Machine-learning estimates, not calculations

α-quartz GeO2 (P3121), Na on Ge's site next to P on Ge's site
functional: surrogate HSE06 hybrid DFT
binding energy (energy cost of separating the pair) for neutral defects: 5.51 eV

2H-MoS2 (P63/mmc), Fe on Mo's site next to Sn on Mo's site
functional: ML-HSE06 hybrid DFT
binding energy (energy cost of separating the pair) for Fe(Mo)⁰ + Sn(Mo)⁰ → (Fe(Mo)–Sn(Mo))⁰: -0.07 eV